| Compound | Theory | Remark | Ec − EF at the interface [eV] |
|---|---|---|---|
| Im-3m Mo(100) on Fm-3m CaF2(111), fit 3 | ML-r2SCAN+rVV10 with HSE06 band edges | this method failed a lab check | 2.47 |
| 1L antimonene/Ag (111) | ML-r2SCAN+rVV10 with HSE06 band edges | this method failed a lab check | 0.59 |